These calculated values have been blurred a little, so none is exact.

Estimated migration barrier for 3D percolation for vacancy-assisted diffusion of substitutional Fe on Al sites in aluminum arsenide (AlAs) (F-43m, zinc-blende, charge state -3, unpaired electrons: 5) (approximate r2SCAN): about 1.3 eV.
With approximate dielectric-dependent hybrid with spin–orbit coupling, the Ec(second layer) - Ec(first layer) for the β-AlInxGa1−xO3 (x = 0.25)–β-Ga2O3 heterointerface on a (001) β-Al0.25Ga1.75O3 substrate is -0.48 eV.
This section concerns vacancy-assisted diffusion of substitutional Pd on Mo sites in Mo (Im-3m, bcc), whose migration barrier for 3D percolation in approximate r2SCAN is about 1.67 eV.
Turning to the Si0.5Ge0.5/Ge(001) heterojunction with an interfacial Ge or Si atom replaced by Mg (1.55 x 10^14 cm^-2) (remark: the alloy is an ordered stand-in), the approximate r2SCAN site energy w.r.t. the main interface site (substitutional, 1st Ge atomic layer) amounts to 0.15 eV.
With exchange and correlation described by approximate r2SCAN, the bulk-to-interface segregation energy ΔE_seg (GaN bulk reference) for the AlN/GaN(0001) heterostructure with an interfacial N atom replaced by O (2.85 x 10^14 cm^-2) is 0.11 eV.
